# Approximate values from a learned model (not calculations)

Formula & Symmetry & Method & Double refraction for 589 nm light \\
\hline
VNiPO6 & C2 & ML-r2SCAN+rVV10 shifted to the HSE06 gap & 0.179 \\
K$_2$TiRh$_2$Se$_6$ & C2/m, #12 & ML-r2SCAN shifted to the HSE06 gap & 1.37 \\
CrCoO$_{4}$H$_{2}$ & R-3m & ML-r2SCAN+U shifted to the HSE06 gap & 0.048 \\
Rb2PdBr3Cl & Amm2 & ML-r2SCAN+rVV10 shifted to the HSE06 gap & 0.29 \\
TaTiO$_{4}$ & Cmmm & ML-r2SCAN+U shifted to the HSE06 gap & 0.50 \\
BeK$_{4}$As$_{2}$ & R-3m & ML-r2SCAN+rVV10 shifted to the HSE06 gap & 0.50 \\
In$_{4}$V$_{2}$Al$_{4}$O$_{11}$F$_{9}$ & Pnnm & ML-r2SCAN shifted to the HSE06 gap & 0.125 \\
C$_{8}$H$_{4}$F$_{4}$Cl$_{2}$O$_{4}$ & C2 & ML-r2SCAN+rVV10 shifted to the HSE06 gap & 0.28 \\
Na2Cr2O7 & P-1 & ML-r2SCAN shifted to the HSE06 gap & 0.120 \\
Cd$_{9}$CaSr$_{2}$S$_{12}$ & R-3 & ML-r2SCAN+rVV10 shifted to the HSE06 gap & 0.0187 \\
WFe$_{6}$O$_{12}$ & R-3 & ML-r2SCAN shifted to the HSE06 gap & 0.075 \\
RuKS$_{2}$ & C2/m & ML-r2SCAN+rVV10 shifted to the HSE06 gap & 1.51 \\